Surrogate-model predictions

ZrO2, Ba_i with charge +2, monoclinic
functional: ML-predicted r2SCAN
migration enthalpy: 2.06 eV

germanium, interstitially diffusing Ni carrying total charge +1
functional: surrogate r2SCAN
hopping barrier for long-range diffusion: 0.13 eV